# Machine-learning estimates for known or invented materials

ML-r²SCAN+rVV10 predicts that a sodium(110) coating on hafnium carbide (001) (rock salt type) (remark: this method failed a lab check) has an interfacial cleavage energy of 0.9 J/m2.
ML-r²SCAN+rVV10 gives a cobalt(0001) coating on Si-ended titanium silicon carbide (0001) (312 MAX type) (remark: this method failed a lab check) an interfacial cleavage energy of 4.1 J/m2.
ML-r²SCAN+rVV10 predicts that a titanium nitride (001) coating on Al-ended Ta₂AlC(0001) (211 MAX type) (remark: this method failed a lab check) has an interfacial cleavage energy of 1.8 J/m2.
ML-r²SCAN+rVV10 predicts that a cobalt aluminide (110) coating on molybdenum diboride (101̄4) (rhombohedral molybdenum diboride type) (remark: this method failed a lab check) has an interfacial cleavage energy of 3.6 J/m2.
ML-r²SCAN+rVV10 gives Zn(0001) on Ti-ended Ti3AlC2(0001) (312 MAX structure) (remark: this method failed a lab check) an interfacial cleavage energy of 3.5 J/m2.
ML-r²SCAN+rVV10 gives a palladium(111) coating on Hf-ended strontium hafnate (010) (orthorhombic perovskite type) (remark: this method failed a lab check) an interfacial cleavage energy of 1.5 J/m2.
ML-r²SCAN+rVV10 gives Rh(001) on CaF2(111) (fluorite structure) (remark: this method failed a lab check) an interfacial cleavage energy of 0.6 J/m2.
ML-r²SCAN+rVV10 gives a tungsten(110) coating on tin dioxide (100) (rutile type) (remark: this method failed a lab check) an interfacial cleavage energy of 3.6 J/m2.
ML-r²SCAN+rVV10 gives Sn(100) on TiB(210) (FeB structure) (remark: this method failed a lab check) an interfacial cleavage energy of 2.2 J/m2.
ML-r²SCAN+rVV10 gives an antimony(0001) coating on zinc oxide (101̄0) (wurtzite type) (remark: this method failed a lab check) an interfacial cleavage energy of 0.6 J/m2.
ML-r²SCAN+rVV10 gives a rhodium(111) coating on tellurium dioxide (101) (paratellurite type) (remark: this method failed a lab check) an interfacial cleavage energy of 1.2 J/m2.
ML-r²SCAN+rVV10 predicts that a CuAu(101) coating on O-ended PdCoO₂(0001) (delafossite type) (remark: this method failed a lab check) has an interfacial cleavage energy of 2.3 J/m2.
ML-r²SCAN+rVV10 predicts that a tin(100) coating on Si-ended trimolybdenum silicide (110) (A15 type) (remark: this method failed a lab check) has an interfacial cleavage energy of 1.9 J/m2.
ML-r²SCAN+rVV10 gives Al(111) on AlF3(01−12) (rhombohedral trifluoride structure) (remark: this method failed a lab check) an interfacial cleavage energy of 0.4 J/m2.
ML-r²SCAN+rVV10 gives a scandium(0001) coating on dimolybdenum carbide (101) (ζ-Fe2N type) (remark: this method failed a lab check) an interfacial cleavage energy of 4.3 J/m2.
ML-r²SCAN+rVV10 gives CuAu(101) on TaN(11−20) (ε-TaN structure) (remark: this method failed a lab check) an interfacial cleavage energy of 1.7 J/m2.
ML-r²SCAN+rVV10 gives a potassium(110) coating on BaO-ended barium titanate (001) (cubic perovskite type) (remark: this method failed a lab check) an interfacial cleavage energy of 0.3 J/m2.
ML-r²SCAN+rVV10 gives CuZn(110) on NbN(001) (rock salt structure) (remark: this method failed a lab check) an interfacial cleavage energy of 1.8 J/m2.
ML-r²SCAN+rVV10 gives a lead(001) coating on W-ended ditungsten boride (001) (CuAl2 type) (remark: this method failed a lab check) an interfacial cleavage energy of 2.4 J/m2.
ML-r²SCAN+rVV10 predicts that a lead(001) coating on silica(0001) (quartz structure) (remark: this method failed a lab check) has an interfacial cleavage energy of 0.2 J/m2.
ML-r²SCAN+rVV10 gives Pt(001) on B2O3(01−11) (trigonal boria structure) (remark: this method failed a lab check) an interfacial cleavage energy of 0.4 J/m2.
ML-r²SCAN+rVV10 gives a beryllium(0001) coating on zinc oxide (101̄0) (wurtzite type) (remark: this method failed a lab check) an interfacial cleavage energy of 1.6 J/m2.
ML-r²SCAN+rVV10 predicts that a rhenium(0001) coating on Mo-ended strontium molybdate(IV) (001) (cubic perovskite type) (remark: this method failed a lab check) has an interfacial cleavage energy of 2.9 J/m2.
ML-r²SCAN+rVV10 gives Co(0001) on TiO2-ended BaTiO3(001) (cubic perovskite structure) (remark: this method failed a lab check) an interfacial cleavage energy of 1.7 J/m2.